Every entry in this file is a machine-learned estimate of what the listed functional would return, not a calculated or measured result. Some random noise has been added.

The surrogate HSE06 prediction for the defect-defect binding energy of a defect pair in ZnTe with Mo at a site normally held by Zn next to Ru at an interstitial site (remark: all defects neutral) is about 2.22 eV.
Our surrogate HSE06 estimate of the binding energy (neutral pair relative to its separate neutral parts, positive if bound) for wurtzite ZnO containing a single Be atom replacing Zn and the Ti_i defect as nearest neighbours is 0.8 eV.
Surrogate HSE06 pair binding strength (energy by which the neutral pair lies below its separate neutral constituents) for rutile TiO2 with interstitial Mn sitting right next to the Pt interstitial: -0.2 eV.
Going by surrogate HSE06, the pair binding strength (energy by which the neutral pair lies below its separate neutral constituents) for θ-Al2O3 with Cl at a site normally held by O sitting right next to an interstitial Au atom should be 1.73 eV.
Note on the first-neighbour pair formed by the O interstitial and Be at a site normally held by In in In0.5Ga0.5As, with In and Ga in alternate (001) planes (the real alloy is mostly random) (remark: all defects neutral): binding energy with surrogate HSE06 is 0.7 eV.
Modelling substitutional Nb on the Zn site immediately neighbouring Nb occupying one Zn site in wurtzite ZnO (remark: all defects neutral) with surrogate HSE06, one finds that the pair binding energy is 0.2 eV.
Using surrogate HSE06, we find that the pair stabilization energy (energy saved by combining two neutral defects into a neutral complex) for Re occupying one Te site directly beside a single Fe adatom in monolayer MoTe2 is about 0.99 eV.
